At the ML-r²SCAN level, Rh8Y33N30 (0 0 1) in P-1, No. 2 shows a r2SCAN-calculated hydrogen adsorption energy ΔE_H of -0.8 eV.
According to ML-r²SCAN, largely disordered Al3Cd on a ZrO2 substrate (remark: a learned potential made the glass; this method failed a lab check) has a Φ_m,eff of 3.6 eV.
At the ML-r²SCAN level, the (0001) surface of PtZnGaTe3 in R3m shows a work function of 4.9 eV.
According to ML-r2SCAN+U+rVV10, AlPSe2O8 in P2_1/c, No. 14 has a shear modulus of elasticity of 30 GPa.
According to an ML model of a dielectric-dependent hybrid with spin–orbit coupling, the KNbO3/BaZrO3 heterojunction, pseudomorphic on PbSnO3(001) (remark: this method failed a lab check) has an E_c(BaZrO3) - E_c(KNbO3) of 2.0 eV.
According to ML-r²SCAN, Pd3Ga (1 1 0) in Pm-3m, No. 221 has a surface energy σ of 1.5 J m-2.
At the ML-r²SCAN level, KBa2GaO4 in C2/m, No. 12 shows an effective mass (holes) of 6 m_0.
At the ML-r²SCAN level, RbAu in Pm-3m, No. 221 shows an electronic part of the relative permittivity (ε_el) of 6.0.